Neither calculated nor measured, every value below is a machine-learned model's estimate of what the named method would find. Some random noise has been added.

The predicted pair dissociation energy (energy needed to split the neutral pair into isolated neutral defects) for a complex of substitutional Cr and the Fe_i defect at nearest-neighbour separation in silicon, using ML-HSE06, is about 2.01 eV.
The value we adopt for the ML-HSE06 neutral-pair binding energy of a defect pair in SiGe, ordered as zinc blende (the real alloy is random) with As at a site normally held by Ge next to Fe occupying one Si site is 1.6 eV.
ML-HSE06 predicts the sequential binding energy (energy with which the preformed neutral cluster holds one further neutral interstitial) for one Zn atom in an interstitial position held at a monovacancy with two B substituted in its first shell in Ge to be 4.64 eV.
For the nearest-neighbour pair of P substituting for Ge and Na on a host lattice site in Ge (remark: all defects neutral), ML-HSE06 gives the pair binding energy as 1.91 eV.
With the ML-HSE06 functional, the total cluster binding energy for a vacancy decorated with three N and one As on adjacent substitutional sites in silicon (remark: all defects neutral) works out to 9.8 eV.
Based on ML-HSE06, the binding energy (cost of moving the two defects far apart, all species neutral) for Re on a host lattice site adjacent to the Mn_i defect in Si (Fd-3m) is estimated at 2.3 eV.
Within ML-HSE06, the neutral-interstitial binding energy for a single O interstitial bound to a cluster of two P substituted next to a vacancy in silicon comes to about 2.24 eV.
Turning to a complex of one Ag atom in place of a host Si atom and W at an interstitial site at nearest-neighbour separation in SiGe, the ML-HSE06 binding energy (neutral pair relative to its separate neutral parts, positive if bound) amounts to about 1.7 eV.
